Neural-network predictions for possibly hypothetical materials (not first-principles results):

Compound	Space group	Case	Method	Result
manganese cobalt phosphide MnCoP2	Pmc21, no. 26	(100) surface	ML-r2SCAN meta-GGA	electron work function 4.9 eV
monolayer PtSe2 on Ag(100)	-	-	ML-r²SCAN+rVV10	W_ad (unrelaxed) 0.9 J/m2